# Approximate values from a learned model for materials that may not exist

ZrTaW₃ (Cm, monoclinic) by ML-DFT-r2SCAN → Im ε_inter at ħω = 1.5 eV 30.3
CaFeSiB₃ (I4/mmm, tetragonal) by ML-DFT-r2SCAN → Im ε_inter at ħω = 1.5 eV 22.0
CsAg₃Sb₂ (C2/m, monoclinic) by ML-r2SCAN+rVV10 → Im ε_inter at ħω = 1.5 eV 9.4
HfAuRh (P-6m2, hexagonal) by ML-DFT-r2SCAN → Im ε_inter at ħω = 1.5 eV 17.2